Machine-learning estimates, not calculations

Compound; Functional; Remark; W_sep [J/m2]
film of VTc(111) (Pm-3m) on TiN(100) (Fm-3m); ML-estimated r2SCAN+rVV10; -; 2.73
film of V3Sb(110) (Pm-3n) on Na(110) (Im-3m); ML-estimated r2SCAN+rVV10; -; 1.25
film of Re(0001) on CrB-structured VB(101); ML-estimated r2SCAN+rVV10; this method has passed no lab check, and failed one on pairs that react; 4.83
film of YSi2(001) (I4_1/amd) on Co2B(101) (I4/mcm); ML-estimated r2SCAN+rVV10; -; 4.25